Neural-network predictions for materials that may not exist:

ML-r2SCAN run on lanthanum dysprosium iron silicide La2Dy2Fe12Si7 (space group Cmmm) finished: E_f = -0.37 eV per atom
ML-r2SCAN run on ScTiCu2Ga2 intermetallic (space group P-6m2) finished: shear modulus of elasticity = 70 GPa
ML-r2SCAN+rVV10 run on hafnium carbodiimide (space group C2/c) finished: mh = 1.47 m_0
ML-r2SCAN with HSE06 band edges run on Hf2Ga on Ge(001) (remark: this method failed a lab check) finished: n-type SBH = 0.47 eV